Surrogate-model predictions

| compound | symmetry | case | method | remark | result |
|---|---|---|---|---|---|
| rutile SnO2 | - | F occupying one O site with substitutional S on the O site as its nearest neighbour | estimated HSE06 | shallow levels aren't counted | +5/+3 thermodynamic level below the CBM 2.29 eV |
| Y2O3 | - | Cu on interstitial sites in charge state -1, bixbyite | estimated r2SCAN | - | migration energy 1.28 eV |
| HfO2 | Pca21 | nearest-neighbor pair of C at a Hf site and B substituting for Hf | surrogate HSE06 | - | binding energy (positive if they attract) (Fermi level at the host's own trapped hole's level) 1.31 eV |
| wurtzite GaN | - | F at an interstitial site next to an interstitial O atom | ML-predicted HSE06 | shallow levels aren't counted | transition level above valence band (0/-1) 1.08 eV |
| β-Ga2O3 | - | Cl at an interstitial site and Zr on the Ga sublattice side by side | ML-estimated HSE06 | - | binding energy with pair and constituents neutral 1.51 eV |
| α-Al2O3 | - | vacancy left by a missing O atom adjacent to substitutional Be on the Al site | ML-estimated HSE06 | shallow levels aren't counted | 0/-1 thermodynamic level (from VBM) 5 eV |
| bixbyite In2O3 | - | Be_In-F_O complex | ML-predicted HSE06 | - | binding energy (positive if they attract) (between neutral defects) 2.36 eV |
| rhombohedral LaAlO3 | - | N on the O site paired with Si at an Al site | ML-estimated HSE06 | shallow levels aren't counted | +5/+4 level below the conduction band minimum 4.98 eV |
| CaF2 | Fm-3m | migration of interstitial Si, fluorite-type, charge +2 | ML-estimated HSE06 | - | migration barrier 1.52 eV |
| zircon-type ZrSiO4 | - | V_Si-Na_i pair | estimated HSE06 | shallow levels aren't counted | transition level above valence band (0/-3) 2.43 eV |
| h-BN | - | Mg replacing a B atom paired with a Ni_i interstitial | ML-predicted HSE06 | shallow levels aren't counted | transition level below conduction band (+1/0) 3.62 eV |
| hafnon, HfSiO4 | - | Al_Si-Ta_Hf pair | estimated HSE06 | shallow levels aren't counted | transition level above valence band (+1/0) 0.31 eV |
| HfZrO4 | - | Al interstitial with charge +1, ordered ferroelectric | ML-predicted r2SCAN | - | diffusion barrier 1.87 eV |
| α-quartz SiO2 | P3221 | Na replacing a Si atom paired with a missing O atom | ML-predicted HSE06 | - | binding energy (attraction positive) for Na_Si(-2) + v_O(0) → Na_Si–v_O(-2) 3.16 eV |
| Si | Fd-3m | interstitial bromine diffusion, diamond-cubic, charge +3 | ML-predicted r2SCAN | - | rate-limiting migration barrier 1.92 eV |
| wurtzite AlN | - | As in place of one N atom paired with Ti at an Al site | ML-estimated HSE06 | - | binding energy (positive if they attract) (Fermi level at the valence band's top) -0.98 eV |
| zinc-blende GaAs | - | first-neighbour pair formed by substitutional C on the As site and In occupying one Ga site | estimated HSE06 | - | binding energy (positive if they attract) (Fermi level at the valence band's top) 0.07 eV |
| 4H-SiC | - | nearest-neighbor pair of a Be atom at an interstitial site and a Mg_Si substitution | ML-estimated HSE06 | - | fixed-charge binding energy (q = 0) 3.25 eV |
| zinc-blende ZnSe | - | chlorine atom at an interstitial site paired with an iron atom at an interstitial site | ML-estimated HSE06 | - | complex binding energy with E_F at the conduction band's bottom 0.35 eV |
| hexagonal La2O3 | P-3m1 | N_O-Li_i complex | surrogate HSE06 | - | binding energy (attraction positive) for N_O(-1) + Li_i(+1) → N_O–Li_i(0) 0.31 eV |
| C | Fd-3m | diffusing Ru interstitials in charge state +2, diamond-cubic | estimated r2SCAN | - | energy barrier for diffusion (excluding formation) 3.15 eV |
| zinc-blende SiGe | - | single F interstitial in the first coordination shell of a single Co atom replacing Ge, an ordered alloy | ML-predicted HSE06 | - | neutral-state association energy 1.03 eV |
| α-quartz GeO2 | P3121 | Cl on the O sublattice next to interstitial Be | ML-HSE06 | - | equilibrium binding energy at the conduction band's bottom 0.37 eV |
| SrTiO3 | - | interstitial Sc atoms carrying total charge +3, tetragonal | ML-predicted r2SCAN | - | diffusion barrier 1.55 eV |